Machine-learning estimates for real and hypothetical materials (not simulated directly):

[ML-r2SCAN+U] PdY3Os4O12 (Pm): maximum plasma energy ħω_p = 1.56 eV
[ML-r2SCAN+rVV10] tetragonal ThSb2P (P4mm): maximum plasma energy ħω_p = 5.83 eV
[ML-r2SCAN meta-GGA] monoclinic Zr3BS2 (C2/m): maximum plasma energy ħω_p = 4.18 eV
[ML-r2SCAN meta-GGA] AlV2Fe4Si4Sn3Pt15 (P-4m2): maximum plasma energy ħω_p = 3.31 eV
[ML-r2SCAN meta-GGA] Co2Rh4GaZn (P4/mmm): maximum plasma energy ħω_p = 4.80 eV
[ML-r2SCAN meta-GGA] monoclinic SrAlSn2 (P2_1/m): maximum plasma energy ħω_p = 5.62 eV
[ML-r2SCAN meta-GGA] Nb5Ru4B (I4/mmm): maximum plasma energy ħω_p = 4.44 eV
[ML-r2SCAN meta-GGA] tetragonal Fe2NbMo (P4/mmm): maximum plasma energy ħω_p = 4.94 eV